Neural-network predictions for possibly hypothetical materials (not first-principles results)

Within ML-r²SCAN+rVV10 with HSE06 band edges, hexagonal Hf(0001) on rhombohedral CaSnF6(01-12) (remark: this method failed a lab check) is found to have a φBn of 0.73 eV.
Within ML-r²SCAN+rVV10 with HSE06 band edges, cubic TiN(100) on half-Heusler VFeSb(110) (remark: this method failed a lab check) is found to have a φBn of 0.76 eV.
Pm-3m Ti3AlC(100) on Pmmn CrSBr(001) was studied in ML-r²SCAN+rVV10 with HSE06 band edges (remark: this method failed a lab check), where its φBn equals 0.31 eV.
bcc Cs(110) on orthorhombic ZrGeTe4(010) was studied in ML-r²SCAN+rVV10 with HSE06 band edges (remark: this method failed a lab check), where its φBn equals 0.19 eV.
tetragonal FePt(001) on rock-salt NiO(100) was studied in ML-r²SCAN+rVV10 with HSE06 band edges (remark: this method failed a lab check), where its φBn equals 2.44 eV.
Within ML-r²SCAN+rVV10 with HSE06 band edges, cubic YZn(110) on rhombohedral KLaO2(10-14), coincidence cell 2 (remark: this method failed a lab check) is found to have a φBn of 1.09 eV.
Pm-3m ScPt(111) on R-3m Al4C3(0001) was studied in ML-r²SCAN+rVV10 with HSE06 band edges (remark: this method failed a lab check), where its φBn equals 0.80 eV.
Within ML-r²SCAN+rVV10 with HSE06 band edges, Im-3m Ta(110) on Fm-3m MgO(100) (remark: this method failed a lab check) is found to have a φBn of 2.59 eV.
Fm-3m Cu(110) on Fm-3m Rb2Se(111) was studied in ML-r²SCAN+rVV10 with HSE06 band edges (remark: this method failed a lab check), where its φBn equals 0.31 eV.
Within ML-r²SCAN+rVV10 with HSE06 band edges, bcc Ta(110) on α-Bi2Ti4O11(201) (remark: this method failed a lab check) is found to have a φBn of 0.36 eV.
rhombohedral PdCoO2(01-15) on HfO2(010) [Pbca], coincidence cell 2 was studied in ML-r²SCAN+rVV10 with HSE06 band edges (remark: this method failed a lab check), where its φBn equals 2.59 eV.
Fm-3m YP(100) on P42/m La2Pd2O5(100) was studied in ML-r²SCAN+rVV10 with HSE06 band edges (remark: this method failed a lab check), where its φBn equals 0.70 eV.